Surrogate-model predictions

| Formula | Case | Theory | Complex binding energy, In_Hf(-1) + Cu_i(-3) → In_Hf–Cu_i(-4) [eV] |
|---|---|---|---|
| polar orthorhombic HfO2 | In on Hf's site next to interstitial Cu | ML-HSE06 | 0.15 |